Crystal & Symmetry & Case & Theory & Remark & Result \\
\hline
amorphous aluminum hafnium lanthanum oxide (Hf/(Al+Hf+La) = 0.25, La/(Al+Hf+La) = 0.08) & - & - & ML-r2SCAN meta-GGA & a learned potential made the glass & static dielectric constant 13 \\
In(101)/Al-terminated Ta$_2$AlC(0001) & - & - & ML-r2SCAN+rVV10 & this method failed a lab check & interfacial cleavage energy 1.8 J m-2 \\
orthorhombic Ba$_4$NSe$_2$Cl & Cmmm & V$_{\mathrm{Cl}}^{×}$ center, chlorine-rich environment & ML-r2SCAN+rVV10 & - & E$_f$ 4.8 eV \\
rhombohedral RbErTe$_2$ & R$\bar{3}$m & - & ML-r2SCAN+rVV10 & - & bulk modulus B$_0$ 32 GPa \\
monoclinic CuIrO$_3$ & C2/c & - & ML-HSE06 hybrid DFT & - & estimated bandgap 0.2 eV \\
GaPO$_4$(10$\bar{1}$0) on top of CaZn$_2$P$_2$(10$\bar{1}$1) & - & - & ML-r2SCAN+rVV10 with HSE06 band edges & - & VBM of the film relative to the substrate -5.4 eV \\
orthorhombic BaRh$_2$Se$_4$ & Pmmn & - & ML-r2SCAN meta-GGA & - & estimated bandgap 0.8 eV \\
orthorhombic SrCa$_2$SnTe$_4$ & Fmm2 & H$_{\mathrm{i}}$ center & an ML model of the study of a defect (r2SCAN, against HSE06's band edges) & further charges may be stable & ΔE$_f$ of the defect at midgap under optimal growth conditions for its formation 1.7 eV \\